ML estimates (not calculations)

Q: What does ML-r2SCAN give for In2Sn2Sr3 in C2/m?
A: The formation enthalpy is -0.65 eV per atom.

Q: What does ML-r²SCAN+rVV10 give for F6Ge4Se in Cm?
A: The formation enthalpy is -1.81 eV per atom.

Q: What does ML-r2SCAN give for Co4NiPt3 in I4/mmm?
A: The estimated VBM–CBM gap is 0.00 eV.

Task: estimate the ML-r²SCAN+rVV10 result for the C-terminated MoC(0001) (tungsten carbide type)–Ni(001) interface (remark: this method failed a lab check).
Answer: reversible work per unit area to separate the interface into two free surfaces 6.29 J/m2

Q: What does ML-r²SCAN+rVV10 with HSE06 band edges give for cubic LaP(100) covered by 4H SiC(10-10), lattice match 2?
A: The valence-band offset (SiC minus LaP) is -1.16 eV.

Task: estimate the ML-r2SCAN result for Al2PY4 (10-1) in C2/m.
Answer: E_vac − E_F 3.24 eV

Task: estimate the ML model of a dielectric-dependent hybrid + spin-orbit coupling result for the Ba0.5Pb0.5TiO3/Ba0.5Pb0.5Zr0.5Ge0.5O3 heterojunction on La0.5Y0.5ScO3(001) (remark: this method failed a lab check).
Answer: valence-band offset (Ba0.5Pb0.5TiO3 minus Ba0.5Pb0.5Zr0.5Ge0.5O3) 0.34 eV

Task: estimate the ML-r2SCAN result for NiO2Ti (11-20) in P-6.
Answer: surface energy per unit area 1.17 J/m2

Q: What does ML-r²SCAN+rVV10 give for non-crystalline Ca-Si-Na-Y-O-N (cation ratio Ca:Si:Na:Y = 44:40:12:4, N/(N+O) = 0.25) (remark: a learned potential made the glass)?
A: The formation energy per atom is -2.68 eV per atom.

Task: estimate the ML-r²SCAN+rVV10 result for 1L-WSSe (S side down) supported on Sn(101).
Answer: unrelaxed W_sep 0.36 J/m2

Task: estimate the ML model of a dielectric-dependent hybrid + spin-orbit coupling result for the β-Al0.25In0.25Ga1.5O3/β-AlIn0.25Ga0.75O3 heterojunction on β-Al0.5Ga1.5O3(001) (remark: this method failed a lab check).
Answer: conduction-band offset (β-AlIn0.25Ga0.75O3 minus β-Al0.25In0.25Ga1.5O3) 0.54 eV

Task: estimate the ML-r2SCAN result for As3Mg6Sb in Ia-3.
Answer: G-modulus 27.3 GPa